Predictions of a model fitted to DFT for materials that may not exist.

ML-HSE06 gives Ga6Sn2PoGeTe2 (P-1) an estimated energy band gap of 0.56 eV.